Calculated results with some random noise added

{"compound": "α-Al2O3", "system": "La-on-Al substitution adjacent to the O vacancy", "method": "approximate HSE06", "location of ε(-1/-2) above the valence band edge [eV]": 7.84}
{"compound": "wurtzite GaN", "space_group": "P63mc", "system": "Sc_Ga-Ga_i complex", "method": "approximate HSE06", "remark": "Sc_Ga–Ga_i(+3) has rearranged away from the named sites; Sc_Ga–Ga_i(+1) has rearranged away from the named sites", "energy of the +3/+1 transition above the valence band top [eV]": 2.7}
{"compound": "monoclinic HfO2", "system": "La on Hf's site next to Ta on Hf's site", "method": "approximate HSE06", "+1/0 thermodynamic level (from VBM) [eV]": 0.49}
{"compound": "c-Si", "system": "Au substituting for Si paired with C at an interstitial site at nearest-neighbour distance", "method": "approximate HSE06", "remark": "Au_Si–C_i(-1) can rearrange into a lower defect; Au_Si–C_i can rearrange into a lower defect", "(0/-1) level measured from the valence band maximum [eV]": 0.76}
{"compound": "monoclinic ZrO2", "space_group": "P21/c", "system": "interstitial oxygen paired with interstitial oxygen", "method": "approximate HSE06", "transition level above valence band (-2/-4) [eV]": 2.82}
{"compound": "zinc-blende GaAs", "system": "Se in place of one As atom next to a H interstitial", "method": "approximate HSE06", "thermodynamic +2/0 level above the valence band [eV]": 0.06}
{"compound": "3C-SiC", "system": "oxygen at a carbon site", "method": "approximate HSE06", "thermodynamic +1/0 level above the valence band [eV]": 2.09}
{"compound": "wurtzite AlN", "space_group": "P63mc", "system": "extra, interstitial N atom", "method": "approximate HSE06", "transition level above valence band (+1/0) [eV]": 2.28}
{"compound": "α-quartz SiO2", "system": "S on O's site next to a vacancy of Si", "method": "approximate HSE06", "remark": "S_O–v_Si(-4) may not be converged", "-2/-4 level relative to the VBM [eV]": 6.77}
{"compound": "zircon, ZrSiO4", "system": "nearest-neighbor pair of a H atom at an interstitial site and a H interstitial", "method": "approximate HSE06", "transition level above valence band (+2/0) [eV]": 3.79}
{"compound": "zinc-blende SiGe", "system": "Sb on Si's site next to interstitial O, an ordered alloy", "method": "approximate HSE06", "transition level for +1/-1 relative to the VBM [eV]": 0.63}